Estimated by a model fitted to DFT

ML-HSE06 hybrid DFT gives a defect pair of the F interstitial and B incorporated on the C sublattice in 4H-SiC (remark: shallow levels aren't counted) a charge-state transition level (2+/+) referenced to the VBM of 0.33 eV.